Within ML-DFT (r2SCAN), orthorhombic CHfZr3 [Cmcm] is found to have a ρ(300 K) of 65 μΩ-cm.
orthorhombic BSi2 [Pnma] was studied in ML-DFT (r2SCAN), where its ρ(300 K) equals 20.7 μΩ-cm.
Within ML-DFT (r2SCAN), rhombohedral B6CoNi12 [R-3m] is found to have a ρ(300 K) of 21.8 μΩ-cm.
cubic Be2CoNi [Fm-3m] was studied in ML-DFT-PBEsol, where its ρ(300 K) equals 3.61 μΩ-cm.
Within ML-DFT (r2SCAN), Sc4SnPt3 [P2/c] is found to have a ρ(300 K) of 46.2 μΩ-cm.
Within ML-DFT-PBEsol, La4GeS2 [I4/mmm] is found to have a ρ(300 K) of 56 μΩ-cm.
Within ML-DFT (r2SCAN), Li2TbYSn2 [Pmmm] is found to have a ρ(300 K) of 39.2 μΩ-cm.
trigonal CeMo2N2NbP2 [P3m1] was studied in ML-DFT (r2SCAN), where its ρ(300 K) equals 69 μΩ-cm.
orthorhombic S3Sc4 [Cmmm] was studied in ML-DFT (r2SCAN), where its ρ(300 K) equals 46.3 μΩ-cm.
Within ML-DFT (r2SCAN), Ca6Mg2Zn3Ge3Ir [P6/mmm] is found to have a ρ(300 K) of 59 μΩ-cm.
Mg4Zn5Si8AgRu [I-4m2] was studied in ML-DFT (r2SCAN), where its ρ(300 K) equals 33.3 μΩ-cm.
Within ML-DFT (r2SCAN), tetragonal B24P3Si21V10Zr12 [P42/nnm] is found to have a ρ(300 K) of 38.6 μΩ-cm.
Within ML-DFT (r2SCAN), orthorhombic Ir7N2Ta7 [Pmm2] is found to have a ρ(300 K) of 48 μΩ-cm.
Within ML-DFT (r2SCAN), YMg3Al10Pt10 [P-1] is found to have a ρ(300 K) of 19.6 μΩ-cm.
Y3HfC [Pm-3m] was studied in ML-DFT (r2SCAN), where its ρ(300 K) equals 98 μΩ-cm.
Within ML-PBEsol + spin-orbit coupling, tetragonal Co3FeNi4 [P4/mmm] is found to have a ρ(300 K) of 2.52 μΩ-cm.
Within ML-DFT (r2SCAN), cubic In5La9Ni6 [Pm-3m] is found to have a ρ(300 K) of 160 μΩ-cm.
orthorhombic CaIrLaNi [Amm2] was studied in ML-DFT (r2SCAN), where its ρ(300 K) equals 47 μΩ-cm.
Within ML-DFT (r2SCAN), cubic AlLiSc3 [Pm-3m] is found to have a ρ(300 K) of 64 μΩ-cm.
Within ML-DFT (r2SCAN), Ca14Zn7Si14Ge7C [Amm2] is found to have a ρ(300 K) of 76 μΩ-cm.
monoclinic PtSn2Sr2 [C2/m] was studied in ML-DFT-PBEsol, where its ρ(300 K) equals 45.3 μΩ-cm.
Within ML-DFT (r2SCAN), hexagonal LaMg2Te2 [P63/mmc] is found to have a ρ(300 K) of 58 μΩ-cm.
Within ML-DFT-PBEsol, KBa2Ga2N2F [I4/mmm] is found to have a ρ(300 K) of 38.3 μΩ-cm.
Within ML-DFT (r2SCAN), LiGaBi [P63/mmc] is found to have a ρ(300 K) of 57 μΩ-cm.